Neural-network predictions for real and hypothetical materials (not simulated directly):

With ML-DFT (r2SCAN), we obtain for crystalline Hf₃WN₄ on an amorphous SiO₂ substrate (remark: a learned potential made the glass; this method failed a lab check) an EWF of 4.73 eV.
With ML-DFT (r2SCAN), we obtain for largely disordered Ni₃Zr on an amorphous ZrO₂ substrate (remark: a learned potential made the glass; this method failed a lab check) an EWF of 3.81 eV.
Calculations on crystalline RuVC₂ on an amorphous HfO₂ substrate, with 7 interfacial O atoms per nm² with ML-DFT (r2SCAN) (remark: a learned potential made the glass; this method failed a lab check) yield an EWF of 4.62 eV.
With ML-DFT (r2SCAN), we obtain for largely disordered VZr on an amorphous ZrO₂ substrate, with 4.5 interfacial O atoms per nm² (remark: a learned potential made the glass; this method failed a lab check) an EWF of 3.53 eV.
Calculations on Ta₃Sb on an amorphous ZrO₂ substrate, with 4.5 interfacial O atoms per nm² with ML-DFT (r2SCAN) (remark: a learned potential made the glass; this method failed a lab check) yield an EWF of 4.05 eV.
Calculations on PtZn on amorphous ZrO2 with 2 O/nm² between them with ML-DFT (r2SCAN) (remark: a learned potential made the glass; this method failed a lab check) yield an EWF of 4.71 eV.
With ML-DFT (r2SCAN), we obtain for MoHf on an amorphous SiO₂ substrate (remark: a learned potential made the glass; this method failed a lab check) an EWF of 3.80 eV.
Calculations on BiSc on an amorphous HfO₂ substrate with ML-DFT (r2SCAN) (remark: a learned potential made the glass; this method failed a lab check) yield an EWF of 3.40 eV.
Calculations on Hf₃Ru on an amorphous Al₂O₃ substrate with ML-DFT (r2SCAN) (remark: a learned potential made the glass; this method failed a lab check) yield an EWF of 3.68 eV.
With ML-DFT (r2SCAN), we obtain for crystalline VB on an amorphous ZrO₂ substrate, with 2 interfacial O atoms per nm² (remark: a learned potential made the glass; this method failed a lab check) an EWF of 4.01 eV.
Calculations on Mn₃Ir on an amorphous HfO₂ substrate, with 2 interfacial O atoms per nm² with ML-DFT (r2SCAN) (remark: a learned potential made the glass; this method failed a lab check) yield an EWF of 4.40 eV.
With ML-DFT (r2SCAN), we obtain for ScSi on an amorphous HfO₂ substrate (remark: a learned potential made the glass; this method failed a lab check) an EWF of 3.43 eV.
With ML-DFT (r2SCAN), we obtain for MgSi on an amorphous Al₂O₃ substrate (remark: a learned potential made the glass; this method failed a lab check) an EWF of 3.40 eV.
With ML-DFT (r2SCAN), we obtain for NiW on an amorphous HfSiO₄ substrate (remark: a learned potential made the glass; this method failed a lab check) an EWF of 4.42 eV.
Calculations on ScZr on an amorphous ZrO₂ substrate with ML-DFT (r2SCAN) (remark: a learned potential made the glass; this method failed a lab check) yield an EWF of 3.63 eV.
Calculations on crystalline Cu3ZrN4 on amorphous Al2O3 with 4.5 O/nm² between them with ML-DFT (r2SCAN) (remark: a learned potential made the glass; this method failed a lab check) yield an EWF of 4.83 eV.